Surrogate-model predictions for materials that may not exist.

P4/nmm SrHBr(001) on P42/mnm GeO2(100), fit 2 was studied in ML-r2SCAN+rVV10 with HSE06 band edges, where its valence band lineup (SrHBr measured from GeO2) equals 2.56 eV.
a NaBr(110)/PbZrO3(100) heterostructure, lattice match 2 was studied in ML-r2SCAN+rVV10 with HSE06 band edges, where its valence band lineup (NaBr measured from PbZrO3) equals -1.34 eV.
Within ML-r2SCAN+rVV10 with HSE06 band edges, I-42d AgGaS2(110) on Pnma LaRhO3(110) is found to have a valence band lineup (AgGaS2 measured from LaRhO3) of -0.07 eV.
Within ML-r2SCAN+rVV10 with HSE06 band edges, a RbDyS2(10-14)/GaAs(110) heterostructure (remark: 4f levels left out) is found to have a valence band lineup (RbDyS2 measured from GaAs) of -1.26 eV.
a LaBO3(100)/Si2CN4(100) heterostructure was studied in ML-r2SCAN+rVV10 with HSE06 band edges, where its valence band lineup (LaBO3 measured from Si2CN4) equals -1.09 eV.
a KSmS2(10-14)/Si(100) heterostructure, lattice match 3 was studied in ML-r2SCAN+rVV10 with HSE06 band edges (remark: 4f levels left out), where its valence band lineup (KSmS2 measured from Si) equals -1.85 eV.
Pm-3m RbCaF3(110) on P4/nmm AgLaOS(001) was studied in ML-r2SCAN+rVV10 with HSE06 band edges, where its valence band lineup (RbCaF3 measured from AgLaOS) equals -4.98 eV.
a rhombohedral Al2O3(01-12)/Al6P(10-11) (R-3m) heterostructure, lattice match 3 was studied in ML-r2SCAN+rVV10 with HSE06 band edges, where its valence band lineup (Al2O3 measured from Al6P) equals -4.06 eV.
P4/nmm BiOCl(001) on R-3m KLaO2(0001) was studied in ML-r2SCAN+rVV10 with HSE06 band edges, where its valence band lineup (BiOCl measured from KLaO2) equals -3.11 eV.
Within ML-r2SCAN+rVV10 with HSE06 band edges, a MgWO4(110)/InN(11-20) heterostructure is found to have a valence band lineup (MgWO4 measured from InN) of -2.21 eV.
Within ML-r2SCAN+rVV10 with HSE06 band edges, a Ba3SiO5(110)/zircon-type TiSiO4(110) heterostructure is found to have a valence band lineup (Ba3SiO5 measured from TiSiO4) of 1.41 eV.
I4/mmm Na4OI2(001) on Ia-3 Lu2O3(100) was studied in ML-r2SCAN+rVV10 with HSE06 band edges, where its valence band lineup (Na4OI2 measured from Lu2O3) equals 1.52 eV.
Within ML-r2SCAN+rVV10 with HSE06 band edges, a RbAgO(100)/cubic CdSe(110) heterostructure is found to have a valence band lineup (RbAgO measured from CdSe) of 0.15 eV.
Fm-3m SrF2(111) on P42/mnm ZnF2(100) was studied in ML-r2SCAN+rVV10 with HSE06 band edges, where its valence band lineup (SrF2 measured from ZnF2) equals -0.50 eV.
Within ML-r2SCAN+rVV10 with HSE06 band edges, Imma Zn2SnO4(101) [spinel (111)] on P31c Si3N4(10-10) is found to have a valence band lineup (Zn2SnO4 measured from Si3N4) of -1.13 eV.
Within ML-r2SCAN+rVV10 with HSE06 band edges, a CuRhO2(11-20)/Zr3GeO8(001) heterostructure is found to have a valence band lineup (CuRhO2 measured from Zr3GeO8) of 2.50 eV.
Within ML-r2SCAN+rVV10 with HSE06 band edges, a BaZnF4(110)/La2GeI2(0001) heterostructure, lattice match 2 is found to have a valence band lineup (BaZnF4 measured from La2GeI2) of -3.39 eV.
a Mg2Sn(111)/Ta2O5(110) heterostructure was studied in ML-r2SCAN+rVV10 with HSE06 band edges, where its valence band lineup (Mg2Sn measured from Ta2O5) equals 4.42 eV.
Within ML-r2SCAN+rVV10 with HSE06 band edges, Cmc21 SrBi2Ta2O9(100) on R-3c Fe2O3(10-11) is found to have a valence band lineup (SrBi2Ta2O9 measured from Fe2O3) of -0.53 eV.
Within ML-r2SCAN+rVV10 with HSE06 band edges, a ZnTe(100)/AgGaSe2(101) heterostructure, lattice match 2 is found to have a valence band lineup (ZnTe measured from AgGaSe2) of 0.59 eV.
Within ML-r2SCAN+rVV10 with HSE06 band edges, a Ba2ZnSb2(110)/CsF(110) heterostructure is found to have a valence band lineup (Ba2ZnSb2 measured from CsF) of 5.75 eV.
Within ML-r2SCAN+rVV10 with HSE06 band edges, Pna21 ZnCl2(010) on R-3m CuInO2(01-12) is found to have a valence band lineup (ZnCl2 measured from CuInO2) of -2.24 eV.
Within ML-r2SCAN+rVV10 with HSE06 band edges, F-43m ErNiSb(110) on Fd-3m Ge(111) (remark: 4f levels left out) is found to have a valence band lineup (ErNiSb measured from Ge) of -0.12 eV.
a Na2S(111)/hexagonal MoS2(0001) heterostructure was studied in ML-r2SCAN+rVV10 with HSE06 band edges, where its valence band lineup (Na2S measured from MoS2) equals 0.37 eV.
Within ML-r2SCAN+rVV10 with HSE06 band edges, a RhF3(0001)/KNdS2(10-14) heterostructure (remark: 4f levels left out) is found to have a valence band lineup (RhF3 measured from KNdS2) of -1.17 eV.
P-3m1 HfS2(0001) on Pnma Bi2S3(100) was studied in ML-r2SCAN+rVV10 with HSE06 band edges, where its valence band lineup (HfS2 measured from Bi2S3) equals -0.77 eV.
Within ML-r2SCAN+rVV10 with HSE06 band edges, Fm-3m LiCl(100) on P21/c La2SiO5(010) is found to have a valence band lineup (LiCl measured from La2SiO5) of -0.53 eV.
Within ML-r2SCAN+rVV10 with HSE06 band edges, a RbTmO2(0001)/MgAl2O4(100) heterostructure (remark: 4f levels left out) is found to have a valence band lineup (RbTmO2 measured from MgAl2O4) of 5.00 eV.
a PrOI(001)/PbSe(100) heterostructure, lattice match 2 was studied in ML-r2SCAN+rVV10 with HSE06 band edges (remark: 4f levels left out), where its valence band lineup (PrOI measured from PbSe) equals -2.48 eV.
Fm-3m Mg2Sn(110) on Fm-3m Rb2S(110), fit 3 was studied in ML-r2SCAN+rVV10 with HSE06 band edges, where its valence band lineup (Mg2Sn measured from Rb2S) equals 2.97 eV.
a cubic ZnS(110)/KNdS2(10-11) heterostructure, lattice match 3 was studied in ML-r2SCAN+rVV10 with HSE06 band edges (remark: 4f levels left out), where its valence band lineup (ZnS measured from KNdS2) equals -0.12 eV.
Within ML-r2SCAN+rVV10 with HSE06 band edges, a cubic ZnS(111)A/WSe2(0001) heterostructure is found to have a valence band lineup (ZnS measured from WSe2) of -0.45 eV.